Estimated by a model fitted to DFT

We ran ML-predicted r²SCAN+rVV10 on rhodium (111) (Fm-3m)/ytterbium disilicide (10-11) (P6/mmm) and found that its work of separation is 3.81 J/m². When barium iodide (100) (Pnma)/copper tantalum sulfide (100) (P-43m) is calculated with ML-predicted r²SCAN+rVV10, the work of separation is 0.48 J/m². When tantalum (100) (Im-3m)/lead telluride (111) (Fm-3m) is calculated with ML-predicted r²SCAN+rVV10 (remark: this method failed a lab check: work of separation), the work of separation is 2.49 J/m². We ran ML-predicted r²SCAN+rVV10 on Fe3Al2Si4 (010) (Cmcm)/barium magnesium fluoride (010) (Cmc21) (remark: this method failed a lab check: work of separation) and found that its work of separation is 0.59 J/m². When P6/mmm LaZn5(11-21) on Pm-3m TiRu(100) is calculated with ML-predicted r²SCAN+rVV10, the work of separation is 3.86 J/m². When thallium (0001) (P63/mmc)/titanium (10-10) (P63/mmc) is calculated with ML-predicted r²SCAN+rVV10, the work of separation is 2.19 J/m². We ran ML-predicted r²SCAN+rVV10 on cesium (100) (Im-3m)/V8N (110) (P42/mnm) and found that its work of separation is 0.85 J/m². We ran ML-predicted r²SCAN+rVV10 on P63/mmc Hf(0001) on Pm-3m MgAg(110) and found that its work of separation is 2.69 J/m². When cadmium (10-11) (P63/mmc)/terbium monotelluride (100) (Fm-3m) is calculated with ML-predicted r²SCAN+rVV10, the work of separation is 0.93 J/m². We ran ML-predicted r²SCAN+rVV10 on YbPd (110) (Pm-3m)/indium bismuthide (001) (P4/nmm) and found that its work of separation is 1.48 J/m². We ran ML-predicted r²SCAN+rVV10 on boron nitride (110) (F-43m)/cadmium selenide (11-20) (P63mc) and found that its work of separation is 0.3 J/m². When arsenic (0001) (R-3m)/Nb3Te (111) (Pm-3n) is calculated with ML-predicted r²SCAN+rVV10, the work of separation is 2.73 J/m². We ran ML-predicted r²SCAN+rVV10 on ZrMo2 (100) (Fd-3m)/Ti9Se2 (010) (Pbam) and found that its work of separation is 3.35 J/m². When P6/mmm TaB2(10-12) on P63cm YInO3(10-10) is calculated with ML-predicted r²SCAN+rVV10 (remark: this method failed a lab check: work of separation), the work of separation is 2.58 J/m². We ran ML-predicted r²SCAN+rVV10 on YNiBi (110) (F-43m)/tricalcium tungstate (010) (P21/c) and found that its work of separation is 1.26 J/m². We ran ML-predicted r²SCAN+rVV10 on ruthenium aluminide (110) (Pm-3m)/magnesium telluride (10-10) (P63mc) (remark: this method failed a lab check: work of separation) and found that its work of separation is 1.25 J/m².